Surrogate-model predictions

With ML-estimated DFT-HSE06, we obtain for a F–La defect pair (F$_\text{i}$–La$_\text{Hf}$) in HfO$_2$ (#29) (remark: shallow levels aren't counted) a double donor level (2+/+) above E$_v$ of 0.37 eV.

With ML-predicted DFT-HSE06, we obtain for Al on C's site next to interstitial O in 4H-SiC (P63mc) (remark: shallow levels aren't counted) a donor level (+/0) above E$_v$ of 1.5 eV.